Estimates for ideal, clean interfaces

Calculations on the tetragonal CaWO₄(001)/cubic Cs₂ZrCl₆(100) interface with ML-predicted r2SCAN+rVV10 yield a W_sep of 0.2 J m⁻².
With ML-predicted r2SCAN+rVV10, we obtain for the cubic Li(100)/rhombohedral AgScO₂(11-20) interface (remark: this method failed a lab check: work of separation) a W_sep of 1.7 J m⁻².
Calculations on P6/mmm SrAg5(0001) on P63/mmc Ti3AlC2(0001) with ML-predicted r2SCAN+rVV10 yield a W_sep of 3.1 J m⁻².
Calculations on the tetragonal TiAl(110)/orthorhombic PtF₄(010) interface with ML-predicted r2SCAN+rVV10 (remark: this method failed a lab check: work of separation) yield a W_sep of 5.6 J m⁻².
With ML-predicted r2SCAN+rVV10, we obtain for the hexagonal NiAs(10-10)/hexagonal HfB₂(10-11) interface a W_sep of 2.3 J m⁻².
Calculations on the cubic V₃Sn(100)/tetragonal In₂S₃(001) interface with ML-predicted r2SCAN+rVV10 (remark: this method failed a lab check: work of separation) yield a W_sep of 2.1 J m⁻².
With ML-predicted r2SCAN+rVV10, we obtain for the orthorhombic FeB(110)/monoclinic Nb₆C₅(11-1) interface a W_sep of 3.6 J m⁻².
Calculations on the cubic Ir(111)/cubic LiTl(111) interface with ML-predicted r2SCAN+rVV10 yield a W_sep of 2.7 J m⁻².